ML-r2SCAN+rVV10 gives ZrHfON glass (31.9 at.% Zr, 3.2 at.% Hf, 54.5 at.% O and 10.4 at.% N) (remark: a learned potential made the glass) a formation energy per atom (E<sub>form</sub>) of -3.32 eV atom⁻¹.